| Compound | Space group | System | Functional | Formation enthalpy [eV] |
|---|---|---|---|---|
| MoO₄Zn | Cmcm | neutral vacancy on the oxygen sublattice, oxygen-rich environment | ML-DFT (r2SCAN) | 4.56 |
| As₃Ge₃N₇Si₇ | P3 | neutral vacancy on the nitrogen sublattice, nitrogen-rich environment | ML-DFT (r2SCAN) | 5.99 |
| LaMoO₅ | P2₁/c | neutral vacancy on the molybdenum sublattice, molybdenum-rich environment | ML-DFT (r2SCAN) | 11.03 |
| Hf₃N₄Zr₂ | C2/m | neutral vacancy on the nitrogen sublattice, nitrogen-rich environment | ML-DFT (r2SCAN) | 3.72 |
| Au₅Pd₃ | P4/mmm | neutral vacancy on the gold sublattice, gold-rich environment | ML-DFT (r2SCAN) | 0.85 |
| P | R-3m | neutral vacancy, phosphorus-rich environment | ML-r2SCAN+rVV10 | 1.27 |
| Mn3Ga | P63/mmc | neutral Ga vacancy, Ga-rich | ML-DFT (r2SCAN) | 2.36 |
| Ca₇EuGe₆La₃ | I4mm | neutral vacancy on the lanthanum sublattice, lanthanum-rich environment | ML-DFT (r2SCAN) | 2.05 |